Surrogate-model predictions

| compound | method | remark | work of interfacial separation [J/m²] |
|---|---|---|---|
| cubic TaN(100)/Cu2O(110) interface | ML-predicted r2SCAN+rVV10 | this method failed a lab check: work of separation | 1.7 |